compound  symmetry  case  theory  remark  result
Bi33Sb44Te23 glass  -  -  ML-r2SCAN  a learned potential made the glass  dielectric constant κ (static) 42
BiScO3/LaAl0.25Sc0.75O3 on SrTiO3(001)  -  -  an ML model of a dielectric-dependent hybrid with spin–orbit coupling  this method failed a lab check  conduction band lineup (LaAl0.25Sc0.75O3 measured from BiScO3) 1.8 eV
bilayer InS2  -  -  ML-r2SCAN+rVV10  this method failed a lab check  interlayer separation energy 0.29 J/m^2
GdSi2 on a CdS(10-10) substrate  -  -  ML-r2SCAN with HSE06 band edges  this method failed a lab check; 4f levels left out  electron Schottky barrier 0.0 eV
Mg4B6O13  I-43m  -  ML-r2SCAN  -  ε(0) 6.4
Sr(111) coating on delafossite-type PtCoO2(01−12)  -  -  ML-r2SCAN+rVV10  this method failed a lab check  work of separation (WoS) 2.8 J/m^2
Hg6Sr4F19  I23  -  ML-r2SCAN  without LO-TO splitting  highest Γ-point phonon frequency 397 1/cm
YZnF5  C2/c  -  ML-r2SCAN  -  E_f -3.6 eV/atom
Mo8Ga16Se5O35(0 0 1)  P-1  -  ML-r2SCAN  -  surface energy γ 0.3 J/m^2
film of NdRhO3(001) [Pnma] on Bi2GeO5(100) [Cmc21], fit 2  -  -  ML-r2SCAN+rVV10 with HSE06 band edges  4f levels left out  valence band lineup (NdRhO3 measured from Bi2GeO5) 1.3 eV
NiZnGeO4  Imm2  -  ML-PBEsol+U  -  electronic part of the relative permittivity (εel) 4.4
Li2Zn(SO4)2·4H2O  P21/c  -  ML-r2SCAN  -  predicted band gap Eg 5.8 eV
Tc3Ba on amorphous Al2O3  -  -  ML-r2SCAN  a learned potential made the glass  W_sep (unrelaxed) 1.8 J/m^2
Ni7PrLa5O3  I4/mmm  -  ML-r2SCAN  -  incompressibility 99 GPa
layered hexagonal MoMgN2  -  Al-on-Mg substitution (Al(Mg))  ML-HSE06  further charges may be stable  trap level Et − Ev (0/1+) 1.1 eV
AlSr3As3  Cmce  Li-on-Sr substitution (Li(Sr))  ML-r2SCAN+rVV10 with HSE06 band edges  further charges may be stable  trap level Et − Ev (1−/0) 0.2 eV
Pbam Ru5Si3(010) on Fm-3m Mg2Si(111)  -  -  ML-r2SCAN+rVV10 with HSE06 band edges  this method failed a lab check  electron Schottky barrier 0.1 eV
MgPd(110) [Pm-3m]/SiC(110) [F-43m], fit 2  -  -  ML-r2SCAN+rVV10 with HSE06 band edges  this method failed a lab check  electron Schottky barrier 0.7 eV
Pd4CaSr2Sb3  P-4m2  interchange of one Ca atom and one Sb atom, charge: 0  ML-r2SCAN  -  energy cost of swapping two nearby atoms 1.6 eV
InBi15O24  Pm  -  ML-r2SCAN, without spin-orbit coupling, over all directions  -  electron band mass 0.5 m₀
BiNa3Sb2Se6(1 1 1)  P-1  -  ML-r2SCAN+rVV10  -  ionization energy 4.9 eV
Mo4CaP2(3 0 -2)  P21/c  -  ML-r2SCAN  -  surface energy γ 1.8 J/m^2
Sr3LuRhO6  R-3c  -  ML-r2SCAN, averaged at 300 K, over all directions  -  direction-averaged hole mass 4 m₀
Cu(111) coating on S-terminated 211 MAX-type Ti2SC(0001)  -  -  ML-r2SCAN+rVV10  this method failed a lab check  work of separation (WoS) 1.9 J/m^2